Estimates, from a fitted model

Each compound, then its ML-estimated direct gap [eV]
Sn₂EuN₂Se₂ 1.57
B₃MoAs₅ 1.19
SnAl₄C₄ 2.55
PtLi₂N₂ 2.20
GeO 3.17
CoTmSrO₃ 2.46
KLaW₂O₆ (Pnma) 1.24
HgCuTeBr (Pmma) 1.72
Dy3Hf6N11 1.65
Ba₃GeCl₂ 1.14
GaAs₀.₉₉Bi₀.₀₁ 1.42
SbZnS 1.30
WMoBaSe₅ 0.84
H₂AgBiBr₀.₅₂I₅.₄₈ 2.09
Ga₂Na₂SbS₆ 3.20
Mg₁.₅Cd₀.₅Si 1.26
Sn₂EuSe₃S 1.45
CuSe₃ 0.88
Cd₀.₈₉Zn₀.₁₁O 2.09
TbPrS₃ 1.83
Ag₂ZnGeSe₄ 1.48
Mo₂BiCoO₈ 2.39
Sr₃N₂ 1.47
Al₄GeO₄ 3.16
Dy3O4 5.36
NiIn₂O₀.₈S₃.₂ 1.64
Zr₀.₈Hf₀.₂NBr 2.90
In₃Ag₃SbRhSe₁₀ 1.12
ErAgBr₄ 4.14
Tl₀.₅Rb₀.₅GeF₃ 5.25
Mn4O3 2.13
SrCd3SnSb6O21 3.71